Machine-learning estimates, not calculations

R-3m NaTmS2(10-14) on I-42d AgGaS2(110); ML-predicted r²SCAN+rVV10; work of interfacial separation 0.67 J/m²
hexagonal Cd(10-10) on rhombohedral SrSn2As2(0001); ML-predicted r²SCAN+rVV10; work of interfacial separation 0.57 J/m²
tetragonal Mn2Au(001) on CrB-type TaB(001); ML-predicted r²SCAN+rVV10; work of interfacial separation 4.34 J/m²
NiAs-type RhTe(10-10) on orthorhombic BaAu2P4(001); ML-predicted r²SCAN+rVV10 (remark: this method failed a lab check: work of separation); work of interfacial separation 0.87 J/m²
orthorhombic CaTi2O4(001) on tetragonal Bi2O2Se(101); ML-predicted r²SCAN+rVV10 (remark: this method failed a lab check: work of separation); work of interfacial separation 1.64 J/m²
R-3m Bi(0001) on Im-3m Ta(100); ML-predicted r²SCAN+rVV10; work of interfacial separation 2.13 J/m²
Pm-3m HfRu(100) on Fm-3m PbTe(100); ML-predicted r²SCAN+rVV10 (remark: this method failed a lab check: work of separation); work of interfacial separation 2.49 J/m²
kagome CoSn(0001) on cubic LuMg(100); ML-predicted r²SCAN+rVV10; work of interfacial separation 3.54 J/m²